Estimates, from a fitted model

# ML-estimated bulk modulus [gigapascals]; ML-estimated thermal conductivity [W/mK]
Al2CMo2 | 174, 13.4
erbium lanthanum chromium selenide Er0.5La0.5CrSe3 | 79, 1.11
GaSbS | 33.7, 3.44
Y2Zr2O7 pyrochlore | 167, 2.18
ZnMgSi2O6 | 129, 4.91
Li2AsH5O6 | 30.4, 1.34
samarium oxide SmO6 | 32.9, 1.46
calcium titanium iridium oxide Ca4Ti3IrO12 | 172, 2.21
potassium europium arsenide KEuAs | 27.8, 1.64
NiLiAsSe4 | 34.0, 1.75
Ti5P3 | 154, 6.3
Ba2YbBr2F5 | 45.2, 1.53
calcium tin ruthenium oxide Ca3SnRuO7 | 139, 2.21
intermetallic Ru3In | 213, 13.5
intermetallic Ti0.49V0.51 | 122, 19.5
europium calcium selenide Eu2CaSe4 | 58, 1.55